Estimated by a model fitted to DFT

rhombohedral LaAlO3 (R-3c), nearest-neighbour configuration of Ni at an interstitial site and the C_Al substitutional defect | ML-predicted HSE06 (remark: shallow levels aren't counted) | (+1/-1) level measured from the valence band maximum: 4.49 eV
bixbyite In2O3, Zr-on-In substitution immediately neighbouring a single Se atom replacing O | ML-estimated HSE06 (remark: shallow levels aren't counted) | ε(+5/+3) referenced to the valence band edge: 0.44 eV